Surrogate-model predictions

Substitutional B on the Sc sublattice next to substitutional Mn on the Sc sublattice in cubic Sc2O3 was studied in surrogate HSE06 (remark: shallow levels aren't counted), where its 0/-1 level below the conduction band minimum equals 2.7 eV.

Within surrogate HSE06, C on Si's site next to N on O's site in zircon-type ZrSiO4 (remark: shallow levels aren't counted) is found to have a CBM-referenced depth of ε(-1/-3) of 0.15 eV.

Within surrogate HSE06, the Lu_B-V_B pair in bulk hexagonal BN (remark: shallow levels aren't counted) is found to have a transition level below conduction band (-2/-3) of 0.48 eV.

Within ML-estimated HSE06, a nearest-neighbor pair of a K atom at an interstitial site and Ge at an Al site in wurtzite AlN (P63mc) (remark: shallow levels aren't counted) is found to have an energy of the +2/0 transition below the conduction band bottom of 1.67 eV.